Learned estimates of DFT results for possibly hypothetical materials (not simulated directly)

We ran ML-r2SCAN+rVV10 on BaTa₂S₄ [Pbcm] (T = 300 K) and found that its isotopically pure κ_ph is 8 W/(m K). We ran ML-DFT (r2SCAN) on Ge₃(BO₃)₄ [P2/c] (temperature: 300) and found that its lattice contribution to the thermal conductivity at 300 K (directional average, single isotope per element, r2SCAN + BTE) is 9 W/(m K). We ran ML-DFT (r2SCAN) on Bi5O7I [C2/m] (at 300 K) and found that its isotopically pure κ_ph is 1.3 W/(m K). When K₅Fe₈Te₁₀ [C2] (T = 300 K) is calculated with ML-r2SCAN+rVV10, the isotopically pure κ_ph is 0.6 W/(m K). We ran ML-DFT (r2SCAN) on scandium niobate [Pnc2] (T = 300 K) and found that its isotopically pure κ_ph is 8 W/(m K). When LaCdAsO [P4/nmm] (at 300 K) is calculated with ML-DFT (r2SCAN), the isotopically pure κ_ph is 4 W/(m K). We ran ML-DFT (r2SCAN) on Na₃Zn₂SbO₆ [C2/m] (temperature: 300) and found that its lattice contribution to the thermal conductivity at 300 K (directional average, single isotope per element, r2SCAN + BTE) is 5 W/(m K). We ran ML-DFT (r2SCAN) on CsOsO₃ [Pnma] (T = 300 K) and found that its isotopically pure κ_ph is 2.6 W/(m K). When LiSbS₂ [Pnma] (T = 300 K) is calculated with ML-r2SCAN+rVV10, the isotopically pure κ_ph is 2.4 W/(m K). When MgOsSbO₆ [P4₂nm] (T = 300 K) is calculated with ML-DFT (r2SCAN), the isotopically pure κ_ph is 24 W/(m K). We ran ML-r2SCAN+rVV10 on NaAgTe [P2₁2₁2₁] (T = 300 K) and found that its isotopically pure κ_ph is 0.4 W/(m K). When KUTaO₆ [P3̄m1] (T = 300 K) is calculated with ML-DFT (r2SCAN), the isotopically pure κ_ph is 2.3 W/(m K). We ran ML-DFT (r2SCAN) on La₂CaSnO₆ [P2₁/c] (T = 300 K) and found that its isotopically pure κ_ph is 3.2 W/(m K). We ran ML-r2SCAN+rVV10 on La5O4(TeO3)2I3 [P21] (at 300 K) and found that its isotopically pure κ_ph is 0.9 W/(m K). When BaSrCdSbP [Cmc2₁] (T = 300 K) is calculated with ML-r2SCAN+rVV10, the isotopically pure κ_ph is 1.7 W/(m K). When Al(SO₄)F [C2/c] (T = 300 K) is calculated with ML-DFT (r2SCAN), the isotopically pure κ_ph is 8 W/(m K). We ran ML-r2SCAN+D4 on Al₄O₃(PO₄)₂ [P1̄] (temperature: 300) and found that its lattice contribution to the thermal conductivity at 300 K (directional average, single isotope per element, r2SCAN + BTE) is 6 W/(m K). When CaReH₆ [Pnma] (T = 300 K) is calculated with ML-r2SCAN+U+rVV10, the isotopically pure κ_ph is 5 W/(m K). We ran ML-DFT (r2SCAN) on CaBeO₂ [I4̄2d] (T = 300 K) and found that its isotopically pure κ_ph is 7 W/(m K). When Tb₃SbO₃ [C2/m] (T = 300 K) is calculated with ML-DFT (r2SCAN), the isotopically pure κ_ph is 2.5 W/(m K). When BaAu₂Se₂ [I4₁/amd] (temperature: 300) is calculated with ML-DFT (r2SCAN), the lattice contribution to the thermal conductivity at 300 K (directional average, single isotope per element, r2SCAN + BTE) is 1.0 W/(m K). We ran ML-DFT (r2SCAN) on Y₄Fe₂O₉ [P2₁/c] and found that its lattice contribution to the thermal conductivity at 300 K (directional average, single isotope per element, r2SCAN + BTE) is 2.3 W/(m K). We ran ML-r2SCAN+rVV10 on Sr₆Sn₆As₂P₉N [C2] (T = 300 K) and found that its isotopically pure κ_ph is 0.9 W/(m K). When MgRh₂Bi₂I₂ [R3̄m] (temperature: 300) is calculated with ML-r2SCAN+rVV10, the lattice contribution to the thermal conductivity at 300 K (directional average, single isotope per element, r2SCAN + BTE) is 4 W/(m K). When Y₂Te₂O₉ [I4/m] (T = 300 K) is calculated with ML-DFT (r2SCAN), the isotopically pure κ_ph is 7 W/(m K). We ran ML-DFT (r2SCAN) on barium disulfide [C2/m] (T = 300 K) and found that its isotopically pure κ_ph is 3.0 W/(m K). We ran ML-DFT (r2SCAN) on Ba₂PrSbO₆ [P2₁/c] and found that its lattice contribution to the thermal conductivity at 300 K (directional average, single isotope per element, r2SCAN + BTE) is 1.6 W/(m K). We ran ML-DFT (r2SCAN) on MgGe₂O₅ [Cmcm] and found that its lattice contribution to the thermal conductivity at 300 K (directional average, single isotope per element, r2SCAN + BTE) is 8 W/(m K). We ran ML-DFT (r2SCAN) on KAl₂TaO₆ [R3] (T = 300 K) and found that its isotopically pure κ_ph is 7 W/(m K). We ran ML-r2SCAN+rVV10 on K₁₆PbSi₇Se₈S₁₆ [Cm] and found that its lattice contribution to the thermal conductivity at 300 K (directional average, single isotope per element, r2SCAN + BTE) is 0.4 W/(m K). When CaSbF₅ [Pbcm] (T = 300 K) is calculated with ML-DFT (r2SCAN), the isotopically pure κ_ph is 1.3 W/(m K). We ran ML-DFT (r2SCAN) on BeScInS₄ [Imma] (T = 300 K) and found that its isotopically pure κ_ph is 6 W/(m K).